Neural-network predictions for materials that may not exist (not simulated directly).

According to ML-HSE06 hybrid DFT, orthorhombic Sr5Hg5Sb2As3Se15 [Pbcn] has an estimated VBM–CBM gap of 1.19 eV.
At the ML-r2SCAN+rVV10 level, orthorhombic Ca4Bi2TeBr6 [Pmmn] shows an estimated VBM–CBM gap of 0.66 eV.
According to ML-r2SCAN+rVV10, glassy Si0.43Mg0.4B0.17O1.52 (remark: a learned potential made the glass) has a formation energy of -2.91 eV atom⁻¹.
According to ML-r2SCAN+rVV10, amorphous Ta73Ge22Zr5 oxide (remark: a learned potential made the glass) has a volumetric mass density of 6.68 g cm⁻³.
According to ML-r2SCAN meta-GGA, monoclinic Y2Ni2In3 [P2/m] has a bulk elastic modulus of 81 GPa.
According to ML-r2SCAN+rVV10, a film of CoAl(110) on Y2O3(110) (bixbyite type) (remark: this method failed a lab check) has a work of separation W_sep of 1.31 J m-2.
At the ML-r2SCAN+rVV10 level, a neutral Bi vacancy defect in trigonal Ge3Bi16PbSe32 [P3] (Bi-rich) shows a formation energy E_f of 2.23 eV.
At the ML-HSE06 hybrid DFT level, the (02-1) surface of Be4B6MoSO15 [P1] (from the bulk band edges) shows a VBM depth below vacuum of 7.81 eV.
According to ML-r2SCAN meta-GGA, orthorhombic La3ScTe6 [Cmc2_1] has an average LTC at 300 K excluding isotope scattering, from r2SCAN Boltzmann transport calculations of 1.20 W m⁻¹ K⁻¹.
At the ML-r2SCAN+rVV10 level, a-Hf0.71Fe0.29 (mass density 2.551 g cm⁻³) (remark: a learned potential made the glass) shows a formation energy of 0.15 eV atom⁻¹.
At the ML-r2SCAN+rVV10 level, Pnma Cr3C(010) on Fm-3m HfC(100) (remark: this method failed a lab check) shows a work of separation W_sep of 4.36 J m-2.
According to ML-RPBE, a rhombohedral Be4MnS5(01-15) slab [R3m] has a RPBE-calculated sulfur adsorption energy ΔE_S* of 0.36 eV.
According to ML-r2SCAN meta-GGA, hexagonal HfSiB2O7 [P-6] has a m_h* of 2.91 m_0.
According to ML-r2SCAN+rVV10, a film of Pt(111) on WC-terminated W2C(110) (ζ-Fe2N type) (remark: this method failed a lab check) has a work of separation W_sep of 4.64 J m-2.
According to ML-r2SCAN meta-GGA, a hexagonal HfGa3(0001) slab [P6_3/mmc] has an adsorption energy of CO calculated with the r²SCAN functional of -1.37 eV.
According to ML-r2SCAN meta-GGA, tetragonal BiCdSiS4 [P4/nnc] (remark: without LO-TO splitting) has a highest-frequency Γ mode without LO–TO splitting of 543 cm^-1.
According to ML-r2SCAN meta-GGA, monoclinic Ba8SrPt4 [C2/m] has a bulk elastic modulus of 16.1 GPa.
According to ML-r2SCAN meta-GGA, a single titanium impurity atom in cubic Mn [I-43m] has an enthalpy of dissolution of the solute from its elemental form of -0.53 eV.
At the ML-r2SCAN meta-GGA level, a monoclinic VAsPb2O7(001) slab [P2_1/c] (from the bulk band edges) shows a VBM depth below vacuum of 6.93 eV.
At the ML model of the study of a defect (r2SCAN, against HSE06's band edges) level, interstitial H in CdZnSi2P4 [I-4] (remark: further charges may be stable) shows an energy of formation of the defect with the Fermi energy at the gap centre, in the growth limit that favours it of 1.55 eV.
According to ML-r2SCAN meta-GGA, monoclinic Sr5(LuO3)3Cl [P2_1] has an ε_s of 15.9.
At the ML model of a dielectric-dependent hybrid+SOC level, La0.5Bi0.5AlO3/LaAlO3 on Sr0.5Pb0.5Sn0.75Ti0.25O3(001) (remark: this method failed a lab check) shows a valence band offset (La0.5Bi0.5AlO3 relative to LaAlO3) of 0.09 eV.
According to ML-r2SCAN meta-GGA, a cubic NiGe2(110) slab [Fm-3m] has a surface formation energy of 0.85 J m-2.
According to ML-r2SCAN+U and HSE06, SrLaFeHfO6 [Pc] has an ε_s of 30.7.